Estimates for ideal, clean interfaces

1. NbIr3(110) (Pm-3m) deposited on Al(100) (Fm-3m): ML-estimated r2SCAN+rVV10 interfacial work of separation 5.5 J m⁻²
2. LuS(100) (Fm-3m) deposited on MnS(100) (Fm-3m): ML-estimated r2SCAN+rVV10 (remark: this method failed a lab check: work of separation) interfacial work of separation 1.5 J m⁻²
3. Pm-3m TiIr3(111) on P42/mnm IrO2(101): ML-estimated r2SCAN+rVV10 interfacial work of separation 3.7 J m⁻²
4. Co2Si(100) (Pnma) deposited on RbErO2(10-14) (R-3m): ML-estimated r2SCAN+rVV10 (remark: this method failed a lab check: work of separation) interfacial work of separation 1.7 J m⁻²
5. K(110) (Im-3m) deposited on YNiBi(110) (F-43m): ML-estimated r2SCAN+rVV10 (remark: this method failed a lab check: work of separation) interfacial work of separation 0.8 J m⁻²
6. Rh(001) on YF3(111) (β-YF3 structure): ML-estimated r2SCAN+rVV10 (remark: this method failed a lab check: a work of adhesion's change between two substrates) interfacial work of separation 0.7 J m⁻²
7. P63/mmc Ru(10-11) on P42/mnm TiO2(100): ML-estimated r2SCAN+rVV10 (remark: this method failed a lab check: work of separation) interfacial work of separation 1.5 J m⁻²
8. Cu3Ge(100) (Pmmn) deposited on Ti3O(0001) (P-31c): ML-estimated r2SCAN+rVV10 interfacial work of separation 3.8 J m⁻²
9. I41md TaP(001) on Fm-3m Cu(111): ML-estimated r2SCAN+rVV10 interfacial work of separation 4.3 J m⁻²
10. As(0001) (R-3m) deposited on Al2TiO5(011) (Cmcm): ML-estimated r2SCAN+rVV10 (remark: this method failed a lab check: work of separation) interfacial work of separation 0.3 J m⁻²
11. BAs(110) (F-43m) deposited on Ba2ZrS4(001) (I4/mmm): ML-estimated r2SCAN+rVV10 interfacial work of separation 0.7 J m⁻²
12. Si-terminated Ti3SiC2(0001) (312 MAX type) with a Cu3Au(111) overlayer: ML-estimated r2SCAN+rVV10 (remark: this method has passed no lab check, and failed one on pairs that react) interfacial work of separation 3 J m⁻²
13. K2Te(110) (Fm-3m) deposited on Ag2SeO4(011) (Fddd): ML-estimated r2SCAN+rVV10 interfacial work of separation 1.1 J m⁻²
14. Cmc21 WP2(010) on P6222 NbSi2(10-11): ML-estimated r2SCAN+rVV10 interfacial work of separation 2.2 J m⁻²
15. I4/mmm Gd2BiO2(001) on Im-3m Mo(111): ML-estimated r2SCAN+rVV10 interfacial work of separation 3.1 J m⁻²
16. Re(0001) on S-ended Ti2SC(0001) (211 MAX structure): ML-estimated r2SCAN+rVV10 (remark: this method has passed no lab check, and failed one on pairs that react) interfacial work of separation 2.7 J m⁻²
17. NbN(100) (Fm-3m) deposited on TbPO4(110) (I41/amd): ML-estimated r2SCAN+rVV10 (remark: this method failed a lab check: work of separation) interfacial work of separation 1.2 J m⁻²
18. Ti3O(10-11) (P-31c) deposited on NbGe2(10-10) (P6222): ML-estimated r2SCAN+rVV10 interfacial work of separation 4 J m⁻²
19. ZnTe(111)A (F-43m) deposited on Mg4Nb2O9(0001) (P-3c1): ML-estimated r2SCAN+rVV10 interfacial work of separation 0.6 J m⁻²
20. K3AuO(100) (Pm-3m) deposited on Pb3O4(100) (Pbam): ML-estimated r2SCAN+rVV10 interfacial work of separation 0.8 J m⁻²
21. Ru5Si3(010) (Pbam) deposited on ZrTe2(0001) (P-3m1): ML-estimated r2SCAN+rVV10 interfacial work of separation 1.5 J m⁻²
22. CaAg(111) (Cmcm) deposited on LaP(100) (Fm-3m): ML-estimated r2SCAN+rVV10 (remark: this method failed a lab check: work of separation) interfacial work of separation 1.1 J m⁻²
23. Y2C(10-14) (R-3m) deposited on CuCl(110) (F-43m): ML-estimated r2SCAN+rVV10 (remark: this method failed a lab check: work of separation) interfacial work of separation 2 J m⁻²
24. AgAuF4(110) (I4/mcm) deposited on GaP(110) (F-43m): ML-estimated r2SCAN+rVV10 interfacial work of separation 1.5 J m⁻²
25. LaRu2(100) (Fd-3m) deposited on Ni2In3(0001) (P-3m1): ML-estimated r2SCAN+rVV10 interfacial work of separation 2.7 J m⁻²
26. Pm-3m TmAu(100) on Fd-3m Lu2Ti2O7(100): ML-estimated r2SCAN+rVV10 (remark: this method failed a lab check: work of separation) interfacial work of separation 2.1 J m⁻²
27. Os(10-10) (P63/mmc) deposited on Mo3Te4(10-11) (R-3): ML-estimated r2SCAN+rVV10 interfacial work of separation 2 J m⁻²
28. Fm-3m Co2MnSi(110) on P-43m Cu3TaSe4(110): ML-estimated r2SCAN+rVV10 (remark: this method failed a lab check: work of separation) interfacial work of separation 1.4 J m⁻²
29. Ta(100) (Im-3m) deposited on MgSiN2(100) (Pna21): ML-estimated r2SCAN+rVV10 (remark: this method failed a lab check: work of separation) interfacial work of separation 2.7 J m⁻²
30. I4/mcm Pt3Ge(112) on P4/nmm CaHBr(001): ML-estimated r2SCAN+rVV10 (remark: this method failed a lab check: work of separation) interfacial work of separation 0.4 J m⁻²
31. NaTaO3(001) (orthorhombic perovskite type) with an Ir(111) overlayer: ML-estimated r2SCAN+rVV10 (remark: this method failed a lab check: a work of adhesion's change between two substrates) interfacial work of separation 1 J m⁻²
32. LaSb(100) (Fm-3m) deposited on GdNbO4(110) (C2/c): ML-estimated r2SCAN+rVV10 (remark: this method failed a lab check: work of separation) interfacial work of separation 0.9 J m⁻²